Surrogate-model predictions

estimated HSE06 predicts that the 1NN complex of Bi on the C sublattice with P at a site normally held by C in C in Fd-3m (remark: shallow levels aren't counted) has a 0/-1 level relative to the VBM of 4.62 eV.

surrogate HSE06 gives a nearest-neighbor pair of lithium replacing a hafnium atom and a carbon atom occupying an oxygen site in monoclinic HfO2 an association energy for C_O(+3) + Li_Hf(-3) → C_O–Li_Hf(0) of 3.84 eV.

ML-predicted HSE06 predicts that Na on the Ge sublattice and B on the Si sublattice on neighbouring sites in SiGe, ordered as zinc blende (the real alloy is random) has an energy lowering upon pairing, B_Si(-1) + Na_Ge(+1) → B_Si–Na_Ge(0) of 0.93 eV.

estimated HSE06 gives the Mg_B-Zn_B complex in bulk hexagonal BN (remark: shallow levels aren't counted) a ε(+1/0) referenced to the valence band edge of 0.84 eV.

surrogate HSE06 predicts that Ca on Ga's site next to interstitial Fe in β-Ga2O3 has an energy released by the reaction Ca_Ga(-1) + Fe_i(0) → Ca_Ga–Fe_i(-1) of 0.29 eV.

estimated HSE06 predicts that the nearest-neighbour configuration of Li occupying one Si site and Ge substituting for Si in α-quartz SiO2 in P3221 (remark: shallow levels aren't counted) has a transition level for 0/-1 relative to the VBM of 2.23 eV.

ML-estimated HSE06 predicts that interstitial Be in the first coordination shell of P substituting for In in zinc-blende InP has a binding energy (positive if they attract) (Fermi level at mid-gap) of 0.53 eV.

surrogate HSE06 predicts that bismuth incorporated on the carbon sublattice adjacent to vanadium incorporated on the silicon sublattice in 4H-silicon carbide has a complex binding energy (energy released on pairing) for (Bi_C–vanadium_Si)⁺ formed from Bi_C⁺ + vanadium_Si⁰ of 1.05 eV.

ML-estimated HSE06 gives the Be_In-Ti_In complex in bixbyite In2O3 a complex binding energy with E_F at mid-gap of 0.48 eV.

surrogate HSE06 predicts that Ag on In's site next to Na on In's site in CuAu-I ordered InGaAs2 in P-4m2 (an ordered alloy) (remark: shallow levels aren't counted) has a ε(-1/-2) above the valence band maximum of 0.26 eV.

ML-estimated HSE06 gives the first-neighbour pair formed by the Al monovacancy and the Sn-on-Al substitution in α-Al2O3 a binding energy (positive if they attract) (Sn_Al(+1) + v_Al(+1) → Sn_Al–v_Al(+2)) of 0.25 eV.

estimated HSE06 predicts that N on S's site next to Sn on W's site in 2H-WS2 has a binding energy when E_F lies at the conduction band's bottom of -0.96 eV.

surrogate HSE06 gives calcium on the zirconium site next to a tungsten atom occupying a zirconium site in baddeleyite (ZrO2) (remark: shallow levels aren't counted) a transition level above valence band (+2/0) of 0.88 eV.

ML-r2SCAN predicts that S_int with charge +2 in AlN (wurtzite) has a long-range migration barrier of 1.65 eV.

ML-predicted r2SCAN predicts that the interstitial Sb atom carrying total charge +1 in quartz-type GeO2 has a rate-limiting migration barrier of 0.89 eV.

estimated hybrid DFT (HSE06) predicts that the vanadium interstitial neighboring a silver dopant on a gallium site in hexagonal gallium mononitride (remark: shallow levels aren't counted) has a (+/0) CTL above the VBM of 2.06 eV.

ML-estimated HSE06 gives one Mn atom in an interstitial position as a nearest neighbour of Be on the Zn sublattice in InGaZnO4 in P2/m (an ordered alloy) a reaction energy gain for Be_Zn(0) + Mn_i(+2) → Be_Zn–Mn_i(+2) of 0.63 eV.

estimated r2SCAN gives the C interstitial in the +4 charge state in ZrSiO4 in I41/amd (zircon-type) a rate-limiting migration barrier of 1.85 eV.

ML-HSE06 gives Se substituting for O next to interstitial Li in rutile TiO2 in P42/mnm a binding energy associated with Se_O(0) + Li_i(+1) → Se_O–Li_i(+1) of 0.05 eV.

surrogate HSE06 predicts that S on O's site next to Sc on Zr's site in Hf0.5Zr0.5O2 in hafnia's polar orthorhombic form, with Hf and Zr in alternate (001) planes (remark: shallow levels aren't counted) has a +3/+1 thermodynamic level below the CBM of 3.77 eV.

estimated HSE06 gives the -2 state of Sr_Zn–V_Zn pair in zinc-blende ZnSe a diffusion barrier of 1.76 eV.

ML-estimated HSE06 hybrid DFT gives Hf substituting for Al adjacent to vanadium at an interstitial site in aluminium arsenide (AlAs) an Eb (energy cost of separating the pair) for neutral pair from neutral constituents of 0.72 eV.

surrogate HSE06 predicts that interstitial Pd in charge state +1 in La2O3 (hexagonal) has a migration barrier of 0.74 eV.

ML-predicted HSE06 predicts that the Te-on-Ge substitution as a nearest neighbour of an interstitial Mn atom in germanium (remark: shallow levels aren't counted) has an energy of the +3/+2 transition above the valence band top of 0.1 eV.

ML-HSE06 predicts that the 1NN complex of one Si atom in place of a host P atom with the Li_Ga substitutional defect in cubic GaP has a E_B (neutral) of 1.01 eV.

ML-estimated HSE06 predicts that a nearest-neighbor pair of a Mn_i interstitial and zirconium in place of one yttrium atom in cubic Y2O3 in Ia-3 (remark: shallow levels aren't counted) has a -1/-2 thermodynamic level (from VBM) of 5.55 eV.

ML-HSE06 predicts that interstitial K next to interstitial K in rock-salt MgO has a binding energy in the neutral charge state of -0.23 eV.

ML-HSE06 gives a complex of aluminum on the silicon site and interstitial oxygen in β-Si3N4 a binding energy (positive if they attract) (Al_Si(-1) + O_i(-2) → Al_Si–O_i(-3)) of -0.82 eV.

ML-HSE06 gives substitutional In next to interstitial vanadium in Si (elemental silicon) an E<sub>b</sub> (energy released on pairing) for E<sub>F</sub> at the CBM of 0.53 eV.

ML-estimated r2SCAN gives the Sn_C-V_C pair in rock-salt TiC a hopping barrier for long-range diffusion of 5.6 eV.

ML-HSE06 predicts that the nearest-neighbour configuration of Sc on the Mo sublattice and a single F atom replacing S in bulk 2H-MoS2 (remark: shallow levels aren't counted) has a thermodynamic charge transition level (0/-1) from the valence band of 0.33 eV.

ML-HSE06 predicts that interstitial Ru diffusion in WSe2 in P63/mmc (bulk 2H, charge +2) has an activation energy for migration of 1.56 eV.